Estimated by a model fitted to DFT

When an Au(111) (Fm3̄m)/RbTbSe₂(101̄4) (R3̄m) junction is calculated with surrogate r2SCAN+rVV10 (remark: this method failed a lab check: work of separation), the interfacial work of separation is 0.77 J/m^2. We ran surrogate r2SCAN+rVV10 on a Mo₂N(101) (I4₁/amd)/LaMg(111) (Pm3̄m) junction and found that its interfacial work of separation is 3.19 J/m^2.